# Surrogate-model predictions for materials that may not exist (not first-principles results)

formula & symmetry & case & functional & remark & result \\
\hline
trigonal InAlIrO6 & P-31c, No. 163 & - & ML-r²SCAN+U & - & C44 91.0 GPa \\
NbN(100) (Fm-3m)/HfO2(10-1) (P21/c) interface & - & - & ML-r²SCAN+rVV10 with HSE06 band edges & this method failed a lab check & hole Schottky barrier 4.20 eV \\
rhombohedral NaBa3US6 & R-3c, No. 167 & - & ML-r²SCAN+rVV10 & - & cell volume per atom 27.6 A^3/atom \\
RaLuAlS4 & P4/mbm & at 300 K & ML-DFT (r2SCAN) & - & tunnelling contribution as a percentage of thermal conductivity 5.8 \\
monoclinic C16H18As2O3 & P21, No. 4 & - & ML-r²SCAN+rVV10 shifted to the HSE06 gap & - & photon energy hν at the 10 per micron onset of direct absorption 4.69 eV \\
tetragonal Ta5Al4 & I4/m, No. 87 & - & ML-DFT (r2SCAN) & - & DOS at the Fermi level 0.464 per eV per atom \\
orthorhombic PbSeS & Pmm2, No. 25 & at T = 300 K & ML-r²SCAN+rVV10 & - & κ_L,c 0.61 W/m·K \\
orthorhombic Ni2Fe2Rh5Hg3 & Pmm2, No. 25 & - & ML-DFT (r2SCAN) & - & energy of cohesion 3.93 eV per atom \\
orthorhombic Rb2SeCl6 & Cmm2, No. 35 & at T = 300 K & ML-r²SCAN+rVV10 & - & specific-heat-weighted anharmonic phonon linewidth in percent of frequency 7.52 \\
orthorhombic RbNa2Sr3B9O18 & Immm, No. 71 & - & ML-r²SCAN+SOC & - & E_g (r2SCAN+SOC) 5.13 eV \\
Ca2Bi2SeF8 & Cm & - & ML-DFT (r2SCAN) & - & m_h* along c 2.73 m_e \\
monoclinic K2W4O13 (potassium tetratungstate) & C2/m, No. 12 & - & ML-r²SCAN shifted to the HSE06 gap & - & estimated blueshift of the absorption onset from the bandgap 0.490 eV \\